# Properties predicted by machine learning for possibly hypothetical materials (not calculations)

With ML-r²SCAN+rVV10 with HSE06 band edges, we obtain for the Tl(10-10)/1L-ZrSe2 junction (remark: this method failed a lab check) an n-type SBH of 0.21 eV.